Approximate values from a learned model (not calculations).

## crystalline Hf3VC4 on amorphous HfO2 with 7 O/nm² between them
ML-r2SCAN results
remark: a learned potential made the glass
work of separation with slabs frozen at the interface geometry: 3.0 J/m^2

## ZrAl₃/diamond(110) metal-semiconductor junction
ML-r2SCAN with HSE06 band edges results
remark: this method failed a lab check
Schottky barrier to the conduction band: 4.3 eV

## amorphous HfSiO₄ with a TlSr metal gate
ML-r2SCAN results
remark: a learned potential made the glass; this method failed a lab check
eWF: 3.7 eV

## C [Cmcm], (001) surface, from the bulk band edges
ML-r2SCAN results
ionization energy: 6.1 eV

## non-crystalline Si₀.₆₆Al₀.₃B₀.₀₄O₁.₅₁₉N₀.₂₀₇
ML-r2SCAN+rVV10 results
remark: a learned potential made the glass
mass density: 2.5 g/cm^3

## AuGa₂/Si(110) metal-semiconductor junction, with segregated Er
ML-r2SCAN with HSE06 band edges results
remark: this method failed a lab check; 4f levels left out
Schottky barrier to the conduction band: 0.5 eV

## Ce₂V₁₇ [R-3m, no. 166]
ML-r2SCAN results
plasma frequency: 2.0 eV

## non-crystalline 61.1SiO₂-25.7Al₂O₃-13.2Y₂O₃ (mol%)
ML-r2SCAN results
remark: a learned potential made the glass
formation energy per atom: -3.2 eV atom⁻¹

## amorphous SiO₂/HfO₂ gate stack with 75% Po–25% Ac oxide dipole layer
ML-r2SCAN results
remark: a learned potential made the glass; this method failed a lab check; the HfO2 is largely crystalline
ΔVt: -0.85 V

## Ta [Im-3m, no. 229], isolated Ru impurity
ML-r2SCAN results
solution enthalpy referenced to the pure solute element: -1.3 eV

## C₂H₆OSe [P-1, no. 2]
ML-r2SCAN+rVV10 results
estimated energy gap: 4.1 eV

## K₃Ag(SeO₄)₂ [P-3m1, no. 164]
ML-r2SCAN results
ion-clamped dielectric constant: 2.7